Within ML-r2SCAN meta-GGA, a neutral missing O atom in monoclinic cesium lanthanum yttrium oxide Cs4La3YO8 (space group P21) is found to have a vacancy-induced Δμ_tot of 0.009 μB.
A neutral missing N atom in orthorhombic lutetium gallium nitride LuGa2N3 (space group Immm) was studied in ML-r2SCAN meta-GGA, where its vacancy-induced Δμ_tot equals 0.015 μB.